Surrogate-model predictions

Calculations on Y2Ti2O7(110) (Fd-3m) on CsCl(110) (Pm-3m) with ML-r²SCAN+rVV10 yield a work of separation W_sep of 0.49 J m-2. Calculations on Hf(0001) (P63/mmc) on YNi2(110) (Fd-3m) with ML-r²SCAN+rVV10 yield a work of separation W_sep of 4.03 J m-2. With ML-r²SCAN+rVV10, we obtain for Cu2ZnGeTe4(001) (I-4) on CaHCl(001) (P4/nmm) a work of separation W_sep of 0.25 J m-2. Calculations on Pnma Nb2C(100) on Immm CsO(011) with ML-r²SCAN+rVV10 (remark: this method failed a lab check: work of separation) yield a work of separation W_sep of 2.99 J m-2. Calculations on HfO2(001) (P42/nmc) on CaBr2(100) (Pnnm) with ML-r²SCAN+rVV10 yield a work of separation W_sep of 0.9 J m-2. Calculations on In(101) (I4/mmm) on Ba2ZrS4(001) (I4/mmm) with ML-r²SCAN+rVV10 (remark: this method failed a lab check: work of separation) yield a work of separation W_sep of 0.61 J m-2. Calculations on Im-3m Fe(110) on I4/mcm W5Si3(100) with ML-r²SCAN+rVV10 yield a work of separation W_sep of 3.06 J m-2. With ML-r²SCAN+rVV10, we obtain for Ti5Si3(10−10) (Mn5Si3 type) covered by Pb(001) (remark: this method has passed no lab check, and failed one on pairs that react) a work of separation W_sep of 1.5 J m-2. With ML-r²SCAN+rVV10, we obtain for ZrSi2(001) (Cmcm) on NiSi2(110) (Fm-3m) a work of separation W_sep of 2.13 J m-2. With ML-r²SCAN+rVV10, we obtain for Ag3Sn(001) (Pmmn) on PtGe(011) (Pnma) a work of separation W_sep of 1.49 J m-2. With ML-r²SCAN+rVV10, we obtain for P63/mmc Zr(10-11) on Cmcm HfGe2(021) a work of separation W_sep of 3.44 J m-2. With ML-r²SCAN+rVV10, we obtain for RuAl(110) on Ga-ended Ti2GaC(0001) (211 MAX structure) (remark: this method has passed no lab check, and failed one on pairs that react) a work of separation W_sep of 3.81 J m-2. With ML-r²SCAN+rVV10, we obtain for Cr2AlC(0001) (P63/mmc) on Ir2P(100) (Fm-3m) a work of separation W_sep of 6.33 J m-2. With ML-r²SCAN+rVV10, we obtain for Zr(0001) (P63/mmc) on MgSiAs2(110) (I-42d) (remark: this method failed a lab check: work of separation) a work of separation W_sep of 2.58 J m-2. With ML-r²SCAN+rVV10, we obtain for LaCu2(10-10) (P6/mmm) on Ru(0001) (P63/mmc) a work of separation W_sep of 3.49 J m-2. With ML-r²SCAN+rVV10, we obtain for I4/mmm Pt2Si(112) on P63/mmc Nb2GaC(0001) a work of separation W_sep of 4.63 J m-2. Calculations on Cu2GeTe3(010) (Imm2) on Cu2ZnGeS4(110) (I-42m) with ML-r²SCAN+rVV10 (remark: this method failed a lab check: work of separation) yield a work of separation W_sep of 0.69 J m-2. With ML-r²SCAN+rVV10, we obtain for CuAu(110) (P4/mmm) on YIr2(111) (Fd-3m) a work of separation W_sep of 3.08 J m-2. Calculations on TaB2(0001) (P6/mmm) on MgAu(111) (Pm-3m) with ML-r²SCAN+rVV10 yield a work of separation W_sep of 3 J m-2. With ML-r²SCAN+rVV10, we obtain for HfC(100) (Fm-3m) on La2Sn2O7(100) (Fd-3m) (remark: this method failed a lab check: work of separation) a work of separation W_sep of 1.82 J m-2. With ML-r²SCAN+rVV10, we obtain for P4/mmm PdHg(110) on I4/mmm TiAl3(001) a work of separation W_sep of 2.82 J m-2. Calculations on ZrSi2(001) (C49 type) covered by Al3Sc(111) with ML-r²SCAN+rVV10 (remark: this method has passed no lab check, and failed one on pairs that react) yield a work of separation W_sep of 2.32 J m-2. Calculations on AlN(10−10) (wurtzite type) covered by Ag(001) with ML-r²SCAN+rVV10 (remark: this method failed its lab check) yield a work of separation W_sep of 1.5 J m-2. Calculations on TiSi2(111) (Fddd) on LuMg(110) (Pm-3m) with ML-r²SCAN+rVV10 yield a work of separation W_sep of 2.7 J m-2.